Output of a DFT surrogate (not first-principles results).

When TaCaSi4 (space group P6/mmm, No. 191) is calculated with ML-DFT-r2SCAN, the bulk modulus B is 99 GPa. We ran ML-r2SCAN+U+rVV10 on Co4Mg5Ce3O24 (space group C2/m, No. 12) and found that its bulk modulus B is 133 GPa.